ML estimates for possibly hypothetical materials:

[ML-DFT (r2SCAN)] Ra4Sc3TaSn11O21 (Pm): cohesion energy = 5.35 eV/atom
[ML-DFT (r2SCAN)] Ca₂Mg₁₀Ni₁₁IrAu₄ (Pmc2₁): cohesion energy = 3.60 eV/atom